Machine-learning estimates, not calculations

At the ML-estimated r2SCAN+rVV10 level, a Cr3C2 (100)/Ca (110) stack shows an interface separation energy of 2.2 J/m2.
At the ML-estimated r2SCAN+rVV10 level, P-6m2 NbN(10-10) on R-3 Ba2BiSbO6(11-20) (remark: this method failed a lab check: work of separation) shows an interface separation energy of 1 J/m2.
According to ML-estimated r2SCAN+rVV10, an AgCd2GaS4 (100)/Na2Se (110) stack has an interface separation energy of 0.6 J/m2.
According to ML-estimated r2SCAN+rVV10, P-4m2 AlInAs2(100) [zincblende (110)] on Fm-3m Xe(111) has an interface separation energy of 0.2 J/m2.
According to ML-estimated r2SCAN+rVV10, a TiSi (001)/Cu (110) stack has an interface separation energy of 2.8 J/m2.
At the ML-estimated r2SCAN+rVV10 level, a Ni3P (110)/Ba2ZnN2 (001) stack (remark: this method failed a lab check: work of separation) shows an interface separation energy of 1.2 J/m2.
According to ML-estimated r2SCAN+rVV10, a SiS2 (010)/Cu2ZnSnS4 (001) stack has an interface separation energy of 0.4 J/m2.
At the ML-estimated r2SCAN+rVV10 level, a TiRu (111)/TaIrTe4 (001) stack shows an interface separation energy of 2 J/m2.
According to ML-estimated r2SCAN+rVV10, an AlInAs2 (100) [zincblende (110)]/InAs (110) stack has an interface separation energy of 1.6 J/m2.
According to ML-estimated r2SCAN+rVV10, a Ta2GaC (0001)/NbIr (100) stack has an interface separation energy of 5.8 J/m2.
At the ML-estimated r2SCAN+rVV10 level, a Fe3Al2Si4 (010)/PbS (110) stack (remark: this method failed a lab check: work of separation) shows an interface separation energy of 1.5 J/m2.
According to ML-estimated r2SCAN+rVV10, Fm-3m Rb2S(110) on Pmc21 AlGaN2(100) [wurtzite (11-20)] has an interface separation energy of 0.8 J/m2.
At the ML-estimated r2SCAN+rVV10 level, Cu(001) on ZrO2(111) (baddeleyite structure) (remark: this method failed a lab check: a work of adhesion's change between two substrates) shows a work of interfacial separation per unit area of 1 J/m2.
According to ML-estimated r2SCAN+rVV10, a Sn (100)/CaHCl (001) stack (remark: this method failed a lab check: work of separation) has an interface separation energy of 0.2 J/m2.
At the ML-estimated r2SCAN+rVV10 level, an IrO2 (100)/NdAlO3 (11-20) stack (remark: this method failed a lab check: work of separation) shows an interface separation energy of 3 J/m2.
According to ML-estimated r2SCAN+rVV10, a NbRh3 (111)/PrHg (111) stack has an interface separation energy of 3.2 J/m2.
At the ML-estimated r2SCAN+rVV10 level, an ilmenite-type CaSnO3 (01-12)/InVO4 (011) stack shows an interface separation energy of 1.3 J/m2.
According to ML-estimated r2SCAN+rVV10, a Cu3Sn (001)/InN (11-20) stack (remark: this method failed a lab check: work of separation) has an interface separation energy of 1.5 J/m2.
According to ML-estimated r2SCAN+rVV10, Pbam Pb3O4(100) on Pnma Sr2Si(100) has an interface separation energy of 1.7 J/m2.
At the ML-estimated r2SCAN+rVV10 level, P6422 TaSi2(10-10) on P-1 Te3SeO8(001) (remark: this method failed a lab check: work of separation) shows an interface separation energy of 2.6 J/m2.
According to ML-estimated r2SCAN+rVV10, a CuAl (11-2)/NbSe3 (001) stack has an interface separation energy of 1.1 J/m2.
According to ML-estimated r2SCAN+rVV10, a GaAs (111)A/AgCuS (001) stack has an interface separation energy of 1.7 J/m2.
At the ML-estimated r2SCAN+rVV10 level, an Au (111)/ThCu2P2 (0001) stack (remark: this method failed a lab check: work of separation) shows an interface separation energy of 1.6 J/m2.
According to ML-estimated r2SCAN+rVV10, a TaC (100)/MgCN2 (01-12) stack (remark: this method failed a lab check: work of separation) has an interface separation energy of 1.1 J/m2.
According to ML-estimated r2SCAN+rVV10, Pm-3m YMg(100) on P-62m Pd2Ge(10-10) has an interface separation energy of 3.5 J/m2.
At the ML-estimated r2SCAN+rVV10 level, a SrZn2As2 (10-11)/CaCl2 (010) stack shows an interface separation energy of 0.4 J/m2.
According to ML-estimated r2SCAN+rVV10, Pbam Pb3O4(110) on Fm-3m ThO2(111) has an interface separation energy of 0.6 J/m2.
According to ML-estimated r2SCAN+rVV10, a Ti3Se4 (10-10)/P2O5 (100) stack (remark: this method failed a lab check: work of separation) has an interface separation energy of 0.8 J/m2.
According to ML-estimated r2SCAN+rVV10, P63/mmc WB2(0001) on Fm-3m CaF2(111) (remark: this method failed a lab check: work of separation) has an interface separation energy of 0.6 J/m2.
At the ML-estimated r2SCAN+rVV10 level, a Ba2ZnBi2 (010)/ferroelectric orthorhombic ZrO2 (100) stack shows an interface separation energy of 0.8 J/m2.
At the ML-estimated r2SCAN+rVV10 level, a Cr2AlC (0001)/K3P (10-10) stack (remark: this method failed a lab check: work of separation) shows an interface separation energy of 0.8 J/m2.
At the ML-estimated r2SCAN+rVV10 level, a La2TiO5 (001)/Cs2Se3 (010) stack shows an interface separation energy of 0.6 J/m2.